Estimated by a model fitted to DFT

We ran estimated r2SCAN+rVV10 on a RuGe (100)/Ag2BaGeS4 (001) stack and found that its ideal work of separation is 1.34 J m⁻². When Fm-3m Ca(110) on P63/mmc AuSn(10-11) is calculated with estimated r2SCAN+rVV10, the ideal work of separation is 2.49 J m⁻².